Calculated results with some random noise added

approximate HSE06 gives the V_Hf-H_i pair in polar orthorhombic HfO2 an energy of the -1/-3 transition above the valence band top of 2.13 eV.